Surrogate-model predictions

When Ta4SiC3 (P63/mmc) is calculated with ML-r2SCAN, the ρ(300 K) is 42.2 μΩ-cm.
When In0.8125Al0.1875As/Cd0.125Mg0.875Se0.9375Te0.0625 on InP(110) is calculated with ML-HSE06 with spin–orbit coupling (remark: this method failed a lab check), the band offset VBM(first layer) − VBM(second layer) is 1.47 eV.
When the (10-1) surface of KAgHfS3 (P21/m) is calculated with ML-r2SCAN+rVV10, the VBM depth below vacuum is 2.86 eV.
We ran ML-r2SCANh on Sr24CeHf5O36 (P-3) (remark: without LO-TO splitting) and found that its highest-frequency Γ mode without LO–TO splitting is 658 1/cm.
We ran ML-HSEsol on CaNa<sub>2</sub>Se<sub>2</sub> (P-3m1, trigonal) and found that its estimated energy band gap is 3.36 eV.
When InAs<sub>3</sub>H<sub>4</sub>I<sub>8</sub>Br<sub>8</sub> (P1, triclinic) is calculated with ML-r2SCAN+rVV10, the electron band mass is 1.45 m₀.
When YPt<sub>3</sub>Zn<sub>2</sub> (P6<sub>3</sub>/mmc, hexagonal) is calculated with ML-r2SCAN, the ρ(300 K) is 14.7 μΩ-cm.
When amorphous La45Bi37Hf18 oxide is calculated with ML-r2SCAN (remark: a learned potential made the glass), the static k value is 23.4.
We ran ML-HSE06 with spin–orbit coupling on the junction between In<sub>x</sub>Ga<sub>1−x</sub>As (x = 0.75) and In<sub>x</sub>Al<sub>1−x</sub>As (x = 0.5), (110) orientation, at the in-plane lattice constant of InP (remark: this method failed a lab check) and found that its band offset CBM(second layer) − CBM(first layer) is 0.58 eV.
We ran ML-r2SCAN+rVV10 on an orthorhombic CrB(010)/tetragonal YSi<sub>2</sub>(001) junction (remark: this method failed a lab check) and found that its ideal work of separation (W<sub>sep</sub>) is 4.35 J m⁻².
When the O<sub>i</sub> defect in MgTi<sub>2</sub>O<sub>5</sub> (Cmcm, orthorhombic) is calculated with ML-HSE06 (remark: further charges may be stable), the (+1/0) donor level above the valence band is 1.31 eV.
When the junction between GaAs<sub>1−x</sub>Sb<sub>x</sub> (x = 0.25) and In<sub>x</sub>Ga<sub>1−x</sub>As (x = 0.875), (001) orientation, at the in-plane lattice constant of GaAs is calculated with ML-HSE06 with spin–orbit coupling (remark: this method failed a lab check), the band offset VBM(first layer) − VBM(second layer) is 0.07 eV.
When Gd2MoO5 (I4/m) is calculated with ML-r2SCAN, the bulk modulus is 156 GPa.
We ran ML-r2SCAN with hybrid band edges on amorphous P0.8Zr0.2O2.4 on Si (remark: a learned potential made the glass; this method failed a lab check) and found that its band offset CBM(insulator) − CBM(semiconductor) is 3.26 eV.
When the junction between YInO<sub>3</sub> and BaHf<sub>x</sub>Sn<sub>1−x</sub>O<sub>3</sub> (x = 0.75), (001) orientation, at the in-plane lattice constant of LaGa<sub>0.75</sub>Sc<sub>0.25</sub>O<sub>3</sub> is calculated with an ML model of a dielectric-dependent hybrid with spin–orbit coupling (remark: this method failed a lab check), the band offset CBM(second layer) − CBM(first layer) is 0.72 eV.
We ran ML-r2SCAN on glassy Co<sub>46</sub>W<sub>26</sub>B<sub>28</sub> (at.%) (remark: a learned potential made the glass) and found that its density is 12.26 g/cc.
When Tb<sub>2</sub>Gd<sub>3</sub>Bi<sub>5</sub>Se<sub>15</sub> (Fmm2, orthorhombic) is calculated with ML-r2SCAN+rVV10, the formation energy is -1.29 eV per atom.
When Ge<sub>2</sub>Bi<sub>15</sub>Sb<sub>3</sub> (P1, triclinic) is calculated with ML-r2SCAN+rVV10, the plasma frequency is 1.98 eV.
We ran ML-r2SCAN on a dilute Mo solute in alpha-Cr and found that its enthalpy of solution from the pure element is 0.59 eV.
We ran ML-r2SCAN on Mg3CdIn6CuSn2 (P-62m) and found that its plasma frequency is 5.91 eV.
We ran ML-r2SCAN+rVV10 with HSE06 band edges on the S<sub>F</sub> defect in BaSb<sub>2</sub>F<sub>12</sub> (P-1, triclinic) (remark: further charges may be stable) and found that its (+1/0) donor level above the valence band is 3.74 eV.
We ran ML-HSE06 on Mg<sub>3</sub>(AlO<sub>3</sub>)(OH)<sub>3</sub> (P6<sub>3</sub>/m, hexagonal) and found that its clamped-ion dielectric permittivity ε(∞) is 2.64.
When I4mm Pb2ZrTiO6(100) [perovskite (110)] on C2/c Bi2Se3O10(110), fit 2 is calculated with ML-r2SCAN+rVV10 with HSE06 band edges, the band offset VBM(film) − VBM(substrate) is 1.39 eV.
We ran ML-r2SCAN+rVV10 on the NbFeTe<sub>2</sub> bilayer (remark: this method failed a lab check) and found that its work of adhesion (W<sub>ad</sub>) is 0.356 J m⁻².